Estimates, from a fitted model

The standard ML-estimated thermal conductivity of Sr2Sc2PtSe6 is 1.17 W/(m K).

Q: What is the ML-estimated band gap energy of ZnAg0.9Cu0.1PS4?
A: 2.29 electronvolts.